Values estimated by a neural network

tin disulfide (space group P6₃mc), N atom occupying a Sn lattice site, in the growth that favours it most by ML-r²SCAN+rVV10 with HSE06 band edges (remark: further charges may be stable) -> energy of defect formation with the Fermi level at the gap centre 3.24 eV
Cu₁₄NiIr (space group P4/mmm) by ML-r2SCAN -> plasma frequency 5.18 eV
MgP₂ (space group I4₁22), N atom occupying a P lattice site, in the growth that favours it most by ML-r²SCAN with HSE06 band edges (remark: further charges may be stable) -> energy of defect formation with the Fermi level at the gap centre 1.81 eV
cubic BaS(100)/orthorhombic LaRhO₃(001), lattice match 2 by ML-r²SCAN+rVV10 with HSE06 band edges -> barrier height for holes going from BaS to LaRhO₃ -0.45 eV
a-Hf₁₈.₈Y₁₅.₄Sr₂.₆O₆₃.₂ by ML-r²SCAN+rVV10 (remark: a learned potential made the glass) -> per-atom formation energy -3.77 eV atom⁻¹
AcF3 (space group P63/m), interstitial Ac, in the growth that favours it most by ML-r²SCAN+rVV10 with HSE06 band edges (remark: further charges may be stable) -> energy of defect formation with the Fermi level at the gap centre -2.32 eV
aluminum-copper metallic glass (58 at.% Al and 42 at.% Cu, 2.738 g/cc) by ML-r2SCAN (remark: a learned potential made the glass) -> static k value 16.9
a-SiO₂/(Al,Lu)Ox/a-HfO₂ (Al:Lu = 50:50 in the interlayer) by ML-r2SCAN (remark: a learned potential made the glass; this method failed a lab check; the HfO2 is largely crystalline) -> ΔVth -0.091 V